Machine-learning estimates, not calculations

estimated r2SCAN+rVV10 run on indium fluoride (011̄2) on top of magnesium silicon arsenide (100) finished: work of separation per unit area = 1.63 J m-2
estimated r2SCAN+rVV10 run on yttrium(0001)/tungsten disilicide (001) stack (remark: this method has passed no lab check, and failed one on pairs that react) finished: interface separation energy = 3.91 J m-2